Surrogate-model predictions

Crystal & Symmetry & System & Method & Remark & Result \\
\hline
InGaZnO4 & P2/m & W–B complex (W_Zn–B_In), chemically ordered alloy & surrogate HSE06 hybrid DFT & - & binding energy (positive if they attract) (B_In(0) + W_Zn(+3) → B_In–W_Zn(+3)) 0.49 eV \\
beta-Ga2O3 & - & C–Mg complex (C_i–Mg_Ga) & ML-estimated HSE06 hybrid DFT & - & binding energy (positive if they attract) (between neutral defects) 3.28 eV \\
beta-Si3N4 & P63/m & vacancy of N next to a vacancy of N & surrogate HSE06 hybrid DFT & shallow levels aren't counted & transition level above valence band (-1/-2) 3.48 eV \\
bixbyite Y2O3 & - & Mn–N complex (Mn_i–N_O) & surrogate HSE06 hybrid DFT & - & binding energy (positive if they attract) (Fermi level at mid-gap) 1.4 eV \\
ZnO & - & C–Ag complex (C_Zn–Ag_Zn) & ML-estimated HSE06 hybrid DFT & - & binding energy (positive if they attract) (between neutral defects) 2.4 eV \\
cubic Sc2O3 & Ia-3 & complex formed by a vanadium interstitial and a Ga substitutional on O & ML-HSE06 hybrid DFT & - & binding energy (positive if they attract) (Ga_O(-2) + vanadium_i(0) → Ga_O–vanadium_i(-2)) 1.51 eV \\
Si & - & Ga–Cl complex (Ga_Si–Cl_Si) & estimated HSE06 hybrid DFT & - & binding energy (positive if they attract) (Cl_Si(+2) + Ga_Si(-1) → Cl_Si–Ga_Si(+1)) 1.68 eV \\
zincblende SiGe & F-43m & Co–Ag complex (Co_Ge–Ag_Si), chemically ordered alloy & estimated HSE06 hybrid DFT & - & binding energy (positive if they attract) (between neutral defects) 1.05 eV \\
2H-WSe2 & P63/mmc & Li on W's site next to interstitial O & surrogate HSE06 hybrid DFT & - & binding energy (positive if they attract) (Li_W(0) + O_i(0) → Li_W–O_i(0)) 1.21 eV \\
sapphire (Al2O3) & - & Li–C complex (Li_Al–C_O) & surrogate HSE06 hybrid DFT & - & binding energy (positive if they attract) (C_O(+6) + Li_Al(0) → C_O–Li_Al(+6)) 3.81 eV \\
wurtzite AlN & P63mc & Nb on Al's site next to O on N's site & ML-estimated HSE06 hybrid DFT & - & binding energy (positive if they attract) (Nb_Al(0) + O_N(+1) → Nb_Al–O_N(+1)) 0.44 eV \\
C & Fd-3m & Fe–Mg complex (Fe_i–Mg_C) & estimated HSE06 hybrid DFT & - & binding energy (positive if they attract) (Mg_C(0) + Fe_i(+1) → Mg_C–Fe_i(+1)) 3.9 eV \\